Estimates from a network trained on simulations (not simulated directly).

Formula	Symmetry	Case	Functional	Remark	Result
Mg5TiO4(GaO3)2	Pmc21	-	ML-r²SCAN shifted to the HSE06 gap	-	long-wavelength limit of the optical refractive index n∞ 1.86
C9H10NO9Tb	P-1	-	ML-r²SCAN+rVV10	4f levels left out	estimated direct-gap volume deformation potential aV 1.19 eV
La2Cu(SO4)2(TeO3)2	P-1	evaluated at temperature T = 300 K	ML-r²SCAN	-	specific-heat-weighted anharmonic phonon linewidth in percent of frequency 3.26
glassy B34.8Y5.2O60	-	-	ML-r²SCAN+rVV10	a learned potential made the glass	average number of nearest neighbors per cation 3.72